- Li$_{4}$AgCl$_{5}$ [#71], Cu interstitial: an ML model of the study of a defect (r²SCAN+rVV10, against HSE06's band edges) (remark: further charges may be stable) defect formation energy E$_{f}$ (E$_{F}$ at midgap, most favorable chemical potentials) 2.4 eV
- Li$_{8}$CdGeSN$_{4}$ [#2], H interstitial, optimal growth conditions for forming the defect: ML-r²SCAN with HSE06 band edges (remark: further charges may be stable) defect formation energy with E$_{F}$ halfway between the VBM and CBM 0.7 eV
- WMoS$_{4}$ [#35], Sb on the S site, optimal growth conditions for forming the defect: ML-r²SCAN+rVV10 with HSE06 band edges (remark: further charges may be stable) defect formation energy with E$_{F}$ halfway between the VBM and CBM 1.1 eV
- Cd$_{4}$TeSe$_{3}$ [#215], Cd vacancy, optimal growth conditions for forming the defect: ML-r²SCAN+rVV10 with HSE06 band edges (remark: further charges may be stable) defect formation energy with E$_{F}$ halfway between the VBM and CBM 1.8 eV
- orthorhombic scandium(III) molybdate, Cr on the Sc site, optimal growth conditions for forming the defect: ML-r²SCAN with HSE06 band edges (remark: further charges may be stable) defect formation energy with E$_{F}$ halfway between the VBM and CBM 0.3 eV
- CuSi$_{2}$P$_{3}$ [#9], Si vacancy, optimal growth conditions for forming the defect: ML-r²SCAN with HSE06 band edges (remark: further charges may be stable) defect formation energy with E$_{F}$ halfway between the VBM and CBM 2.2 eV
- Sc2Se3 [Fddd], Fe on Sc's site: an ML model of the study of a defect (r²SCAN, against HSE06's band edges) (remark: further charges may be stable) defect formation energy E$_{f}$ (E$_{F}$ at midgap, most favorable chemical potentials) 0.6 eV
- K2YAcTe4 [P2/m], Ac vacancy, in the growth that favours it most: ML-r²SCAN+rVV10 with HSE06 band edges (remark: further charges may be stable) defect formation energy with E$_{F}$ halfway between the VBM and CBM 1.8 eV
- Zn$_{5}$Al$_{6}$Si$_{5}$As$_{16}$ [#81], Ga on the Si site: an ML model of the study of a defect (r²SCAN, against HSE06's band edges) (remark: further charges may be stable) defect formation energy E$_{f}$ (E$_{F}$ at midgap, most favorable chemical potentials) -0.3 eV
- AgGaS2 [P42/mbc], Si on Ga's site, in the growth that favours it most: ML-r²SCAN+rVV10 with HSE06 band edges (remark: further charges may be stable) defect formation energy with E$_{F}$ halfway between the VBM and CBM 0.5 eV
- ZrOS (zirconium oxide sulfide) [#129], S self-interstitial, optimal growth conditions for forming the defect: ML-r²SCAN with HSE06 band edges (remark: further charges may be stable) defect formation energy with E$_{F}$ halfway between the VBM and CBM 4.9 eV
- MgSc$_{2}$Se$_{4}$ (magnesium scandium selenide) [#227], Li on the Sc site, optimal growth conditions for forming the defect: ML-r²SCAN with HSE06 band edges (remark: further charges may be stable) defect formation energy with E$_{F}$ halfway between the VBM and CBM 1.0 eV
- NiInF$_{4}$ [#15], In-on-Ni antisite defect, optimal growth conditions for forming the defect: ML-r²SCAN with HSE06 band edges (remark: further charges may be stable) defect formation energy with E$_{F}$ halfway between the VBM and CBM 0.9 eV
- Be$_{2}$Sn$_{2}$AsP$_{3}$ [#5], Ni interstitial: an ML model of the study of a defect (r²SCAN, against HSE06's band edges) (remark: further charges may be stable) defect formation energy E$_{f}$ (E$_{F}$ at midgap, most favorable chemical potentials) 1.8 eV
- Be$_{7}$BO$_{7}$N [#156], Be vacancy, optimal growth conditions for forming the defect: ML-r²SCAN with HSE06 band edges (remark: further charges may be stable) defect formation energy with E$_{F}$ halfway between the VBM and CBM 0.4 eV
- SrBi$_{2}$O$_{4}$ [#12], Sn on the Bi site, optimal growth conditions for forming the defect: ML-r²SCAN+rVV10 with HSE06 band edges (remark: further charges may be stable) defect formation energy with E$_{F}$ halfway between the VBM and CBM 1.5 eV